ML-r²SCAN gives the (1 0 0) surface plane of NbTa4Zr6Ge13 (space group Pnma, No. 62) a specific surface energy of 1.54 J/m².

ML-RPBE gives the (10-11) surface plane of Th2LaKTe4 (space group R-3m, No. 166) a specific surface energy of 0.35 J/m².

ML-r²SCAN gives the (1 1 1) surface plane of GaFe3N (space group Pm-3m, No. 221) a specific surface energy of 1.59 J/m².

ML-r²SCAN predicts that the (011) surface of Li16Ga16Te7SeS24 (space group Imm2) has a specific surface energy of 0.49 J/m².

ML-r2SCAN+rVV10 predicts that the (0 1 2) surface plane of Hg2Cd6Zn4Te3S9 (space group I212121, No. 24) has a specific surface energy of 0.50 J/m².

ML-r2SCAN+U+rVV10 predicts that the (01-15) surface plane of RbFeC2O6 (space group R3, No. 146) has a specific surface energy of 0.48 J/m².

ML-r²SCAN gives the (0 1 0) surface plane of Ba3SeTe2 (space group Cc, No. 9) a specific surface energy of 0.43 J/m².

ML-r²SCAN gives the (1 1 0) surface plane of manganese silicide (space group P213, No. 198) a specific surface energy of 1.93 J/m².